Surrogate-model predictions

compound; space group; system; functional; result
quartz-type GeO2; -; calcium in place of one germanium atom paired with phosphorus at an oxygen site; surrogate HSE06; complex binding energy with E_F at the conduction band's bottom -0.91 eV
zinc-blende SiGe; -; As on Si's site next to Au on Si's site, an ordered alloy; ML-estimated HSE06; pair binding energy for a Fermi level at mid-gap 0.39 eV
Hf0.5Zr0.5O2 in hafnia's polar orthorhombic form, with Hf and Zr in alternate (001) planes; -; Fe on the Zr sublattice as a nearest neighbour of Mg on the Hf sublattice; ML-estimated HSE06; neutral binding energy 0.79 eV
Si2N2O; Cmc21; first-neighbour pair formed by interstitial N and Y occupying one Si site; ML-predicted HSE06; binding energy of the -4 complex -0.94 eV